These calculated values have been blurred a little, so none is exact

Formula & Symmetry & Case & Theory & Remark & Result \\
\hline
α-Al2O3 & - & C substituting O and migrating via a O vacancy in charge state -2 & approximate r2SCAN & At the highest saddle the closed shell isn't the lowest electronic state & migration energy (in all three dimensions) 4.98 eV \\
TaC & - & Pt_Ta–V_Ta complex, rock-salt & approximate r2SCAN & The search reached its limit of time before it had tried every likely hop, so a lower path is likelier than usual; The lowest form has the vacancy as far from the guest as the definition allows, so they may repel, and be kept together only by the definition & migration barrier (in all three dimensions) 4.33 eV \\
SiO2 & P3221 & interstitial Ar atom carrying total charge 0, α-quartz & approximate HSE06 & - & hopping barrier for long-range diffusion (along [0 0 1]) 0.24 eV \\
BN & - & mobile interstitial Br carrying total charge -1, hexagonal & approximate HSE06 & - & migration energy (within the (0 0 1) plane) 0.59 eV \\
GeO2 & - & +2 state of interstitial Co, rutile, unpaired electrons: 1 & approximate r2SCAN & By the program's test, r2SCAN's top is a crossing of two electronic states, and not a smooth saddle; If the spin changes on the way, to 3 unpaired electrons, the barrier in r2SCAN could be as low as 0.66 eV; If the spin changes on the way, to 3 unpaired electrons, the barrier in HSE06 could be as low as 0.41 eV & migration barrier (along [0 0 1]) 1.11 eV \\
Sc2O3 & Ia-3 & -2 state of Hf_Sc + V_Sc complex, bixbyite & approximate r2SCAN & - & rate-limiting migration barrier (in all three dimensions) 3.36 eV \\
ZnSe & - & diffusing H interstitials [+1], zinc-blende & approximate r2SCAN & - & migration barrier (in all three dimensions) 0.59 eV \\
BAs & F-43m & Au in interstitial configuration in charge state +1, zinc-blende & approximate r2SCAN & - & migration barrier (in all three dimensions) 0.74 eV \\
4H-SiC & - & interstitial N atom with charge 0, unpaired electrons: 1 & approximate r2SCAN & - & migration barrier (within the (0 0 1) plane) 2.63 eV \\
ZnTe & F-43m & Pd(i), q = 0, zinc-blende & approximate r2SCAN & - & hopping barrier for long-range diffusion (in all three dimensions) 0.3 eV \\
Si3N4 & P63/m & diffusing Hf interstitials in charge state +2, β-phase, unpaired electrons: 2 & approximate r2SCAN & - & migration enthalpy (along [0 0 1]) 0.69 eV \\
Cu2O & Pn-3m & interstitial He atoms with charge 0, cuprite & approximate r2SCAN & - & migration enthalpy (in all three dimensions) 0.09 eV \\